# Properties predicted by machine learning for real and hypothetical materials

Q: What does ML-DFT-r2SCAN give for Ag2GaAlSe4 (P2221)?
A: The compression modulus is 57 GPa.

Task: estimate the ML-DFT-r2SCAN result for O-terminated diamond(001) with a RhSn₂ overlayer.
Answer: interfacial energy -1.38 J/m^2